Surrogate-model predictions

We ran surrogate r²SCAN+rVV10 on a LaPd₃ (100)/PbF₄ (001) stack (remark: this method failed a lab check: work of separation) and found that its interfacial work of separation is 6.56 J m-2.
We ran surrogate r²SCAN+rVV10 on a Mo₂GaC (0001)/NbC (100) stack and found that its interfacial work of separation is 3.94 J m-2.